formula & space group & method & remark & estimated E$_{g}$ [eV] \\
\hline
orthorhombic K$_{7}$Na$_{4}$SrGa$_{7}$Br$_{34}$ & Pnnm, orthorhombic & ML-r2SCAN+rVV10 & - & 3.68 \\
SiOCl2 & Pna21 & ML-SCAN & - & 6.61 \\
TbFe2SiP2 & C2/m & ML-DFT-r2SCAN & 4f levels left out & 0.00 \\
rhombohedral K$_{2}$ScGaI$_{6}$ & R3, rhombohedral & ML-r2SCAN+rVV10 & - & 2.04 \\